Calculated results with some random noise added

Calculations on the C_As-Cu_Ga complex in zinc-blende GaAs (F-43m) with approximate HSE06 (remark: C_As–Cu_Ga(0) may not be converged) yield a thermodynamic charge transition level (0/-1) from the valence band of -0.2 eV. With approximate r2SCAN, we obtain for Au_i(-1) in Sc2O3 (Ia-3) (bixbyite) (remark: In r2SCAN a form with the displaced host atom further from the guest, or the host further rearranged, lies up to 0.8 eV below the lowest compact form) a kinetic barrier to long-range diffusion (in all three dimensions) of 1.84 eV. Calculations on Hf at a site normally held by Al next to La on the Al sublattice in α-Al2O3 with approximate HSE06 (remark: some electrons of Hf_Al–La_Al(-2) may be the host's own; the host may rearrange around Hf_Al–La_Al(-2)) yield a -1/-2 charge-state transition energy above the VBM of 7.5 eV. With approximate r2SCAN, we obtain for mobile interstitial Cu with charge +1 in SiO2 (α-quartz) a migration barrier (along [0 0 1]) of 0.54 eV.